| Formula | Space group | Functional | Estimated smallest valence-to-conduction band separation at the same k-point [eV] |
|---|---|---|---|
| Cu2 Fe1 K1 O9 V2 | #63 | ML-r2SCANh | 2.5 |
| Ba1 S5 Sr4 | #12 | ML-HSE06 | 3.6 |
| CrSeO4 | P42/m | ML-HSE06+D3 | 3.8 |
| CsC6HO4Cl2·2H2O | #14 | ML-HSE06 | 2.2 |
| C34H26Rh2Cl8O10 | P-1 | ML-HSE06 | 2.7 |
| F6 Ra1 Sn1 | #216 | ML-HSE06 | 7.8 |
| Co1 Nb2 O9 Sr3 | #12 | ML-r2SCAN+U | 2.3 |
| K3AuTe2 | R-3c | ML-r2SCAN+rVV10 | 2.6 |
| Ge13H18Br2O7 | P1 | ML-HSE06 | 3.9 |
| Ba1 N1 Na1 O1 Sn1 | #160 | ML-HSE06 | 2.5 |
| Ta2H2IrO6 | P1 | ML-r2SCAN+U | 1.3 |
| C2 Ge6 I16 Mn3 Zn1 | #12 | ML-HSE06 | 2.3 |